Machine-learning estimates, not calculations

β-Ga2O3, B at a site normally held by Ga in the first coordination shell of a single Fe interstitial by ML-estimated HSE06 → charge-conserving binding energy for B_Ga(0) + Fe_i(+2) → B_Ga–Fe_i(+2) 0.83 eV
bixbyite Y2O3, Ga on the Y sublattice and one N atom in an interstitial position side by side by ML-predicted HSE06 → pair binding energy (Ga_Y(0) + N_i(0) → Ga_Y–N_i(0)) 0.85 eV
4H-SiC, first-neighbour pair formed by the Cr interstitial and Ti occupying one Si site by estimated HSE06 → charge-conserving binding energy for Ti_Si(0) + Cr_i(+2) → Ti_Si–Cr_i(+2) 0.65 eV
InGaZnO4 (space group P2/m), single Nb atom replacing Ga adjacent to the As-on-Ga substitution, an ordered alloy by estimated HSE06 → binding energy (positive if they attract) (between neutral defects) 0.36 eV
c-Si, nearest-neighbour configuration of substitutional As on the Si site and an interstitial Be atom by ML-HSE06 → complex binding energy, As_Si(+1) + Be_i(0) → As_Si–Be_i(+1) 0.29 eV
zinc-blende GaAs (space group F-43m), complex of C substituting for As and Re at a site normally held by Ga at nearest-neighbour separation by estimated HSE06 → neutral binding energy 0.99 eV
zinc-blende InP, Si_In substitutional defect in the first coordination shell of Ta on the In sublattice by ML-predicted HSE06 → pair binding energy at total charge +1 0.04 eV
Hf0.5Zr0.5O2 in hafnia's polar orthorhombic form, with Hf and Zr in alternate (001) planes, nearest-neighbor pair of Ti at a Zr site and Ta on the Hf site by ML-HSE06 → defect-pair binding energy for Ta_Hf(+1) + Ti_Zr(+1) → Ta_Hf–Ti_Zr(+2) 0.03 eV
polar orthorhombic HfO2, first-neighbour pair formed by Sc substituting for Hf and Li at a site normally held by Hf by surrogate HSE06 → complex binding energy, Li_Hf(-1) + Sc_Hf(-1) → Li_Hf–Sc_Hf(-2) 0.27 eV
alpha-quartz SiO2 (space group P3221), B replacing a Si atom paired with Y at a Si site by ML-predicted HSE06 → equilibrium binding energy at mid-gap -0.5 eV
wurtzite GaN, interstitial Be atom immediately neighbouring the V_Ga defect by ML-HSE06 → binding energy (positive if they attract) (v_Ga(-1) + Be_i(+2) → v_Ga–Be_i(+1)) 3.5 eV